Machine-learning estimates, not calculations

alpha-GaN, Li_Ga substitution next to a Ni atom at an interstitial site by estimated HSE06 => binding energy (positive if they attract) (between neutral defects) 4.27 eV
polar orthorhombic HfO2, Al substituting for Hf with Ca on the Hf sublattice as its nearest neighbour by estimated HSE06 => binding energy when E_F lies at the host's own trapped hole's level 1.44 eV